Estimates for ideal, clean interfaces

Q: What does surrogate r2SCAN+rVV10 give for Pnma IrSi(010) on P-62m SrP(10-10) (remark: this method failed a lab check: work of separation)?
A: The ideal work of separation is 2.06 J m⁻².

Q: What does surrogate r2SCAN+rVV10 give for Nb$_{5}$Ge$_{3}$ (110) on a FeNi$_{3}$ (100) substrate?
A: The ideal work of separation is 4.84 J m⁻².

Task: estimate the surrogate r2SCAN+rVV10 result for CuAl (001) on a cubic CuI (100) substrate (remark: this method failed a lab check: work of separation).
Answer: ideal work of separation 1.25 J m⁻²

Q: What does surrogate r2SCAN+rVV10 give for BaZnO$_{2}$ (01$\bar{1}$2) on a LiZnP (110) substrate?
A: The ideal work of separation is 1.19 J m⁻².

Q: What does surrogate r2SCAN+rVV10 give for Nb$_{2}$C (100) on a FeAs$_{2}$ (010) substrate (remark: this method failed a lab check: work of separation)?
A: The ideal work of separation is 2.68 J m⁻².

Q: What does surrogate r2SCAN+rVV10 give for PdSi (101) on a RhSi (100) substrate?
A: The ideal work of separation is 2.34 J m⁻².

Task: estimate the surrogate r2SCAN+rVV10 result for P42/n Zr3Ge(100) on Fd-3m YPt2(110).
Answer: ideal work of separation 3.77 J m⁻²

Q: What does surrogate r2SCAN+rVV10 give for ZrRu (100) on a NiSb$_{2}$ (101) substrate?
A: The ideal work of separation is 3.16 J m⁻².

Task: estimate the surrogate r2SCAN+rVV10 result for Mo$_{2}$GaC (10$\bar{1}$0) on a VIr$_{3}$ (100) substrate.
Answer: ideal work of separation 3.72 J m⁻²

Q: What does surrogate r2SCAN+rVV10 give for a film of Cu (001) on B-terminated ScB$_{2}$ (11$\bar{2}$1) (remark: this method has passed no lab check, and failed one on pairs that react)?
A: The ideal work of separation is 3.44 J m⁻².

Task: estimate the surrogate r2SCAN+rVV10 result for hexagonal NbN (10$\bar{1}$1) on a Ba$_{2}$Bi$_{2}$O$_{5}$ (100) substrate (remark: this method failed a lab check: work of separation).
Answer: ideal work of separation 2.15 J m⁻²

Q: What does surrogate r2SCAN+rVV10 give for P-3m1 MgO2H2(0001) on Pnma GdAlO3(110)?
A: The ideal work of separation is 1.4 J m⁻².

Q: What does surrogate r2SCAN+rVV10 give for TiSe (10$\bar{1}$0) on a PtAl (100) substrate?
A: The ideal work of separation is 1.28 J m⁻².

Task: estimate the surrogate r2SCAN+rVV10 result for NbAs$_{2}$ (20$\bar{1}$) on a TaTe$_{4}$ (100) substrate.
Answer: ideal work of separation 0.57 J m⁻²

Task: estimate the surrogate r2SCAN+rVV10 result for R-3m B13C2(0001) on P-6m2 WC(10-10).
Answer: ideal work of separation 4.37 J m⁻²

Q: What does surrogate r2SCAN+rVV10 give for Pd$_{7}$Se$_{4}$ (010) on a CrB$_{4}$ (001) substrate?
A: The ideal work of separation is 3.06 J m⁻².

Task: estimate the surrogate r2SCAN+rVV10 result for YCuS$_{2}$ (100) on a RbAu (100) substrate.
Answer: ideal work of separation 0.95 J m⁻²

Task: estimate the surrogate r2SCAN+rVV10 result for ZnSe (110) on a BaSiF$_{6}$ (11$\bar{2}$0) substrate.
Answer: ideal work of separation 0.2 J m⁻²

Task: estimate the surrogate r2SCAN+rVV10 result for P63mc AlN(11-20) on R-3c PrAlO3(10-14).
Answer: ideal work of separation 2.01 J m⁻²

Task: estimate the surrogate r2SCAN+rVV10 result for AlB2-type YSi$_{2}$ (10$\bar{1}$0) on a Cu$_{2}$S (101) substrate (remark: this method failed a lab check: work of separation).
Answer: ideal work of separation 1.18 J m⁻²

Q: What does surrogate r2SCAN+rVV10 give for PtSi (100) on a Ti$_{2}$AlC (0001) substrate?
A: The ideal work of separation is 4.44 J m⁻².

Task: estimate the surrogate r2SCAN+rVV10 result for Ru (10$\bar{1}$1) on a LiPb (01$\bar{1}$2) substrate.
Answer: ideal work of separation 2.77 J m⁻²

Q: What does surrogate r2SCAN+rVV10 give for YPt$_{3}$ (111) on a ZrB$_{12}$ (111) substrate?
A: The ideal work of separation is 3.96 J m⁻².

Q: What does surrogate r2SCAN+rVV10 give for C2/m Pt3Si(110) on Fm-3m Pd(111)?
A: The ideal work of separation is 3.81 J m⁻².